Machine-learning estimates, not calculations

With estimated HSE06, we obtain for Mo on Hf's site next to Sc on Hf's site in ferroelectric orthorhombic HfO2 (remark: shallow levels aren't counted) a -2/-3 thermodynamic level (from VBM) of 5.33 eV.
Calculations on Fe on Si's site next to a vacancy of Si in zircon, ZrSiO4 with estimated HSE06 (remark: shallow levels aren't counted) yield a thermodynamic charge transition level (-5/-6) from the valence band of 6.15 eV.
Calculations on the -1 state of vacancy-mediated Zn_Si (V_Si partner) in SiC in P63mc (4H) with surrogate HSE06 yield a hopping barrier for long-range diffusion of 3.99 eV.
With ML-estimated HSE06, we obtain for the P_Ge-Mn_i complex in zinc-blende SiGe in F-43m (an ordered alloy) (remark: shallow levels aren't counted) a +1/0 thermodynamic level (from VBM) of 0.85 eV.
With ML-HSE06, we obtain for substitutional Al on the In site in the first coordination shell of a vacancy on the In sublattice in InGaZnO4 in P2/m (an ordered alloy) a fixed-charge binding energy for Al_In(0) + v_In(-2) → Al_In–v_In(-2) of 0.35 eV.
Calculations on the F_P-O_P pair in zinc-blende GaP with surrogate HSE06 (remark: shallow levels aren't counted) yield a ε(+2/+1) above the valence band maximum of 0.48 eV.
With ML-predicted HSE06, we obtain for an Y atom occupying a Ge site next to an extra, interstitial Cr atom in alpha-quartz GeO2 (remark: shallow levels aren't counted) a ε(+2/+1) above the valence band maximum of 0.56 eV.
Calculations on substitutional Nb on the Al site as a nearest neighbour of substitutional Sn on the Al site in theta-Al2O3 with ML-estimated HSE06 yield a binding energy (attraction positive) for Nb_Al(0) + Sn_Al(+1) → Nb_Al–Sn_Al(+1) of 0.25 eV.